Machine-learning estimates, not calculations

formula & method & remark & work of separation [J/m²] \\
\hline
LaZn$_5$ (11$\bar{2}$1) on top of Ta$_5$B$_6$ (010) & ML-r²SCAN+rVV10 & - & 3.53 \\
P-3m1 TiTe2(0001) on Pm-3m Ca3PN(110) & ML-r²SCAN+rVV10 & this method failed a lab check: work of separation & 0.85 \\
R3m NiS(02-21) on R-3m NaYS2(0001) & ML-r²SCAN+rVV10 & this method failed a lab check: work of separation & 0.51 \\
P-6m2 TaN(11-20) on I4/mcm Ta2Ni(110) & ML-r²SCAN+rVV10 & - & 4.82 \\
TaB$_2$ (0001) on top of TiSi$_2$ (010) (Fddd) & ML-r²SCAN+rVV10 & - & 4.56 \\
TaB$_2$ (0001) on top of KMgF$_3$ (100) & ML-r²SCAN+rVV10 & this method failed a lab check: work of separation & 0.85 \\
NdPt$_2$ (110) on top of Ti$_2$AlN (0001) & ML-r²SCAN+rVV10 & - & 4.26 \\
MgPd (110) on top of Y$_2$BiO$_2$ (103) & ML-r²SCAN+rVV10 & - & 1.46 \\